the (110) tetragonal Ni8La surface in I4/mmm, tetragonal was studied in ML-r2SCAN meta-GGA, where its surface energy equals 1.6 J/m².
Within ML-r2SCAN meta-GGA, the (113) monoclinic RbCoRhS3 surface in P2_1/m, monoclinic is found to have a surface energy of 0.5 J/m².
Within ML-r2SCAN+rVV10, the (102) monoclinic CoHfS3 surface in C2, monoclinic is found to have a surface energy of 0.7 J/m².
Within ML-r2SCAN+rVV10, the (110) tetragonal Li5Ac4S9 surface in I4/mmm, tetragonal is found to have a surface energy of 0.7 J/m².
Within ML-r2SCAN+rVV10, the (101) tetragonal ThSnS4 surface in I4_1/a, tetragonal is found to have a surface energy of 0.6 J/m².
the (001) monoclinic lanthanum oxide surface in P2_1/m, monoclinic was studied in ML-r2SCAN+rVV10, where its surface energy equals 0.9 J/m².
Within ML-r2SCAN+U, the (101) surface of Sr4HgO5 in C2/m is found to have a surface energy of 0.6 J/m².
the (110) cubic ZrLi surface in Pm-3m, cubic was studied in ML-r2SCAN+rVV10, where its surface energy equals 1.4 J/m².